* Cu3Au(111) on ThO2(110) (fluorite structure): ML-r²SCAN+rVV10 (remark: this method failed a lab check) reversible work per unit area to separate the interface into two free surfaces 0.94 J/m2
* In₀.₅Ga₀.₅As₀.₄₃₇₅Sb₀.₅₆₂₅/InₓAl₁₋ₓAs (x = 0.5) heterojunction, (001) orientation, at the in-plane lattice constant of GaSb: ML-HSE06 + spin-orbit coupling (remark: this method failed a lab check) ΔEv (In₀.₅Ga₀.₅As₀.₄₃₇₅Sb₀.₅₆₂₅ relative to In₀.₅Al₀.₅As) 0.50 eV
* Tl₃Sr₂PaSe₆ (I4/mcm, no. 140): ML-r²SCAN+rVV10 predicted E_gap 1.27 eV
* Co₂AlSn(0001) [P6₃/mmc]/CaZrO₃(100) interface: ML-r²SCAN+rVV10 with HSE06 band edges (remark: this method failed a lab check) n-type SBH 1.49 eV